A fitted model's guesses for possibly hypothetical materials (not first-principles results)

When MgIr₂/GaP (001) is calculated with ML-r2SCAN, the interface energy is 0.54 J/m². We ran ML-r²SCAN+U on rhombohedral BiScCr₂O₆ in #146 and found that its hole mass is 4.3 m_e. When cubic CdUF₆ in #225 is calculated with ML-r²SCAN+U and HSE06, the electronic permittivity is 2.01. When the (102) face of tetragonal AgCd₂BiS₄ in #121 is calculated with ML-r²SCAN+rVV10, the ionization potential is 5.63 eV. When monoclinic Cu₂Si₂Hg₂Sb₄P in #6 is calculated with ML-HSE06, the predicted band gap is 0.00 eV. When the RhPSe₄ bilayer is calculated with ML-r²SCAN+rVV10 (remark: this method failed a lab check), the work of separation is 0.288 J/m². We ran ML-r²SCAN+rVV10 on RbCr2PS2 in P-3m1 and found that its formation energy is -1.00 eV/atom. When Rh3Ir on amorphous Al2O3 is calculated with ML-r2SCAN (remark: a learned potential made the glass; this method failed a lab check), the effective work function is 4.85 eV. When the interface of GaSb with Al₀.₇₅Ga₀.₂₅Sb, pseudomorphic on InAs(001) is calculated with ML-HSE06 with spin–orbit coupling (remark: this method failed a lab check), the electron barrier from the first layer into the second is 0.38 eV. We ran ML-r²SCAN+rVV10 on Rb4Mg3Cd9In4S20 in P1 and found that its shear modulus is 13.3 GPa. When the (001) surface of CsFe2Se3 in Cmcm is calculated with ML-r2SCAN, the ionization potential is 4.56 eV. When Ti(0001) on NaTaO3(010) (orthorhombic perovskite structure) is calculated with ML-r²SCAN+rVV10 with HSE06 band edges, the electron barrier is 0.07 eV.